triclinic ordered Ba₀.₇₅Sr₀.₂₅BiAsS (P1̄, no. 2)
functional: ML-r2SCAN+rVV10
distance to the next conduction band: 0.3 eV